Learned estimates of DFT results for materials that may not exist:

When orthorhombic CaNiMoO(GeO4)2 (No. 62) is calculated with ML-r2SCAN+U, the mh is 5.5 m_0.

We ran ML-r2SCAN on monoclinic Ga3CuRh4SeS9 (No. 11) (remark: without LO-TO splitting) and found that its highest optical phonon frequency at Γ is 402 cm^-1.

We ran ML-r2SCAN, quasi-harmonic to first order on cubic Ca4Be3Si3O13 (No. 218) and found that its mean linear thermal expansion coefficient at room temperature from r2SCAN is 5.8 ppm/K.

When trigonal LaScWO6 (No. 163) is calculated with ML-r2SCAN, the isotopically pure average lattice thermal conductivity at room temperature (r2SCAN, BTE) is 3.18 W/(m K).